# Surrogate-model predictions for real and hypothetical materials (not first-principles results)

orthorhombic AlF3 (space group Cmmm, No. 65) by ML-HSE06 hybrid DFT => predicted bandgap energy 10.08 eV
triclinic AgFeMn5KCl15 (space group P-1, No. 2) by ML-HSE06 hybrid DFT => predicted bandgap energy 1.58 eV
monoclinic RbTiHF6 (space group C2/c, No. 15) by ML-HSEsol => predicted bandgap energy 7.17 eV
CoAlO3 (space group R32) by ML-HSE06 hybrid DFT => predicted bandgap energy 4.12 eV
FrMgSb (space group P63/mmc) by ML-HSE06 hybrid DFT => predicted bandgap energy 1.18 eV
hexagonal TiCdSe2 (space group P63mc, No. 186) by ML-HSE06 hybrid DFT => predicted bandgap energy 0.21 eV
monoclinic Fe3DyTe4 (space group P2/m, No. 10) by ML-HSE06 hybrid DFT (remark: 4f levels left out) => predicted bandgap energy 0.78 eV
orthorhombic SnTl2LiBr5 (space group Cmc21, No. 36) by ML-G0W0 with spin-orbit coupling => predicted bandgap energy 3.34 eV